Estimated by a model fitted to DFT

Cu15Si4(100) (I-43d)/KI(100) (Fm-3m) was studied in ML-r2SCAN+rVV10 (remark: this method failed a lab check: work of separation), where its work of separation equals 0.5 J/m².

TiSi(110) (Pnma)/HfO2(100) (P42/nmc) was studied in ML-r2SCAN+rVV10 (remark: this method failed a lab check: work of separation), where its work of separation equals 1.6 J/m².

TaN(10-10) (P-6m2)/IrO2(101) (P42/mnm) was studied in ML-r2SCAN+rVV10, where its work of separation equals 2 J/m².

Within ML-r2SCAN+rVV10, I4/mmm In(101) on P-3m1 CaCd2P2(10-11) (remark: this method failed a lab check: work of separation) is found to have a work of separation of 0.7 J/m².

NdPt2(110) (Fd-3m)/HfGeTe4(010) (Cmc21) was studied in ML-r2SCAN+rVV10 (remark: this method failed a lab check: work of separation), where its work of separation equals 1.4 J/m².

Zr3Al3C5(0001) (P63/mmc)/LiPb(11-20) (R-3m) was studied in ML-r2SCAN+rVV10, where its work of separation equals 1.5 J/m².

Within ML-r2SCAN+rVV10, Fm-3m PtIn2(110) on Ccce AuSn4(010) is found to have a work of separation of 1.3 J/m².

Bi(01-15) (R-3m)/GaN(110) (F-43m) was studied in ML-r2SCAN+rVV10 (remark: this method failed a lab check: work of separation), where its work of separation equals 0.7 J/m².